SiC<sub>2</sub>N<sub>4</sub> (111) (Pn-3m) on top of MoSe<sub>2</sub> (0001) (P6<sub>3</sub>/mmc)
functional: ML-r2SCAN+rVV10
remark: this method failed a lab check
interface separation energy: 0.4 J/m²

(011) GaS<sub>2</sub>Sb<sub>3</sub>Se<sub>4</sub> surface (Pnma, No. 62), from the bulk band edges
functional: ML-r2SCAN+rVV10
IP: 5.7 eV

(112) CdIn<sub>4</sub>Ni surface (P4mm, No. 99)
functional: ML-DFT (r2SCAN)
surface energy γ: 0.7 J/m²

CuAu<sub>3</sub> (111) (Pm-3m) on top of BaTiO<sub>3</sub> (100) (P4mm)
functional: ML-r2SCAN+rVV10
remark: this method failed a lab check
interface separation energy: 1.0 J/m²

(001) AlGe<sub>2</sub>Hg surface (P4/mmm, No. 123)
functional: ML-DFT (r2SCAN)
fluorine adsorption energy calculated with the r²SCAN functional: -0.3 eV

CoNi<sub>2</sub>Sb<sub>4</sub>Ti (R-3m, No. 166)
functional: ML-r2SCAN+rVV10, from the Fermi surface
average plasma frequency: 3.3 eV

Ba<sub>2</sub>Ga<sub>3</sub>Ge (P-6m2, No. 187)
functional: ML-DFT (r2SCAN)
mean linear CTE at 300 K: 15 ppm/°C

Ti<sub>5</sub>Se<sub>4</sub> (100) (I4/m)/GaAs (110) (F-43m) interface
functional: ML-r2SCAN+rVV10 with HSE06 band edges
remark: this method failed a lab check
electron barrier height: 0.6 eV

Ge<sub>3</sub>La<sub>2</sub>Ni<sub>4</sub>Zn (P1, No. 1)
functional: ML-DFT (r2SCAN)
heat of formation: -0.6 eV atom⁻¹

amorphous Hf43Zn37Al13B7 oxide
functional: ML-r2SCAN+rVV10
remark: a learned potential made the glass
Young's modulus: 121 GPa

In<sub>0.8125</sub>Ga<sub>0.1875</sub>As<sub>0.6875</sub>P<sub>0.3125</sub>/GaAs<sub>0.875</sub>Sb<sub>0.125</sub> heterojunction, (001) orientation, at the in-plane lattice constant of InP
functional: ML-HSE06 + SOC
remark: this method failed a lab check
conduction band offset of GaAs<sub>0.875</sub>Sb<sub>0.125</sub> with respect to In<sub>0.8125</sub>Ga<sub>0.1875</sub>As<sub>0.6875</sub>P<sub>0.3125</sub>: 0.2 eV

(111) C<sub>8</sub>H<sub>7</sub>BrO surface (Cc, No. 9), from the bulk band edges
functional: ML-hybrid DFT (HSE06)
IP: 6.2 eV